# Predictions of a model fitted to DFT (not simulated directly)

Compound & Space group & Functional & Bulk modulus [GPa] \\
\hline
PbCd(SeO4)2 & R-3 & ML-r2SCAN+U & 57 \\